Neural-network predictions for real and hypothetical materials (not first-principles results).

When a Rh contact on 6H-SiC(0001) is calculated with ML-r²SCAN with HSE06 band edges (remark: this method failed a lab check), the Schottky barrier height for electrons is 1.70 eV.
We ran ML-r²SCAN+rVV10 on amorphous Si₀.₅₈P₀.₂₈B₀.₁Zr₀.₀₄O₂.₀₉ (remark: a learned potential made the glass) and found that its energy of formation ΔE_f is -2.75 eV per atom.
When interstitial P in CdP2O6 (P-31m) (in the growth that favours it most) is calculated with ML-r²SCAN with HSE06 band edges (remark: further charges may be stable), the defect formation energy with E_F halfway between the VBM and CBM is 5.64 eV.
When H in an interstitial position (Hᵢ) in TiSiO₄ (F-43m) is calculated with ML-r²SCAN with HSE06 band edges (remark: further charges may be stable), the (-1/0) thermodynamic transition level above the valence band edge is 5.00 eV.